Machine-learning estimates, not calculations

According to ML-predicted HSE06, interstitial Co next to interstitial Mn in diamond cubic Si [Fd-3m] (remark: shallow levels aren't counted) has a +1/0 level relative to the VBM of 0.81 eV.
At the ML-predicted HSE06 level, the Cu interstitial adjacent to substitutional Ta on the Hf site in m-HfO2 (remark: shallow levels aren't counted) shows a position of the -1/-2 level above the VBM of 5.43 eV.
At the surrogate HSE06 level, the Cr_C substitutional defect directly beside S at a site normally held by Si in 3C-SiC shows a fixed-charge binding energy for Cr_C(0) + S_Si(0) → Cr_C–S_Si(0) of 1.61 eV.
According to ML-estimated HSE06, O-site Se with an adjacent O vacancy with charge 0 in Al2O3 (θ-phase) has a migration enthalpy of 4.43 eV.
According to ML-estimated HSE06, the As_N-F_N pair in α-GaN has a neutral binding energy of 0.84 eV.
According to ML-predicted HSE06, Si at a Zn site next to interstitial Cu in wurtzite ZnO (remark: shallow levels aren't counted) has a transition level above valence band (+3/+1) of 2.3 eV.
At the ML-estimated HSE06 level, interstitial Li next to interstitial N in β-Ga2O3 shows a binding energy (positive if they attract) (Li_i(+1) + N_i(-1) → Li_i–N_i(0)) of 1.05 eV.
According to estimated HSE06, a complex of F replacing an O atom and a Re_Si substitution in low quartz (SiO2) has a binding energy (attraction positive) for F_O(+1) + Re_Si(0) → F_O–Re_Si(+1) of 1.08 eV.